Surrogate-model predictions

Q: What does estimated r²SCAN+rVV10 give for Zn(0001)/Ni3P(100)?
A: The ideal work of separation (W_sep) is 2.46 J m-2.

Task: estimate the estimated r²SCAN+rVV10 result for Pnma Cr3C2(101) on P63/mmc AgAlO2(10-10) (remark: this method failed a lab check: work of separation).
Answer: ideal work of separation (W_sep) 2.1 J m-2

Task: estimate the estimated r²SCAN+rVV10 result for DyH2(110)/HfSiO4(101) (remark: this method failed a lab check: work of separation).
Answer: ideal work of separation (W_sep) 1.91 J m-2

Q: What does estimated r²SCAN+rVV10 give for TaP(001)/Pt2Si(100)?
A: The ideal work of separation (W_sep) is 4.4 J m-2.

Q: What does estimated r²SCAN+rVV10 give for CdTe(110)/RbF(100)?
A: The ideal work of separation (W_sep) is 0.24 J m-2.

Q: What does estimated r²SCAN+rVV10 give for MoSi2(101)/Hf2Si(101)?
A: The ideal work of separation (W_sep) is 3.85 J m-2.

Q: What does estimated r²SCAN+rVV10 give for TaC(100)/PdSb2(100)?
A: The ideal work of separation (W_sep) is 1.2 J m-2.

Task: estimate the estimated r²SCAN+rVV10 result for Hf3Ge2(110)/InTe(110).
Answer: ideal work of separation (W_sep) 1.89 J m-2

Task: estimate the estimated r²SCAN+rVV10 result for Ru2Si(001)/Cu2HgSiSe4(010) (remark: this method failed a lab check: work of separation).
Answer: ideal work of separation (W_sep) 1.54 J m-2

Task: estimate the estimated r²SCAN+rVV10 result for Cu2CdSiTe4(001)/ZnSnSb2(100).
Answer: ideal work of separation (W_sep) 0.55 J m-2

Q: What does estimated r²SCAN+rVV10 give for Ba2Nb5O9(001)/BiSe2(100) (remark: this method failed a lab check: work of separation)?
A: The ideal work of separation (W_sep) is 1.32 J m-2.

Task: estimate the estimated r²SCAN+rVV10 result for Xe(110)/BaSiO3(001).
Answer: ideal work of separation (W_sep) 0.16 J m-2

Task: estimate the estimated r²SCAN+rVV10 result for TaNi2(001)/Zr(10-11).
Answer: ideal work of separation (W_sep) 4.59 J m-2

Q: What does estimated r²SCAN+rVV10 give for Ni(110)/BaSnO3(100) (remark: this method failed a lab check: work of separation)?
A: The ideal work of separation (W_sep) is 2.11 J m-2.

Q: What does estimated r²SCAN+rVV10 give for Cu2GeTe3(010)/LaYO3(100) (remark: this method failed a lab check: work of separation)?
A: The ideal work of separation (W_sep) is 0.95 J m-2.

Q: What does estimated r²SCAN+rVV10 give for R-3m Y2C(0001) on Pm-3m TiTc(100)?
A: The ideal work of separation (W_sep) is 3.18 J m-2.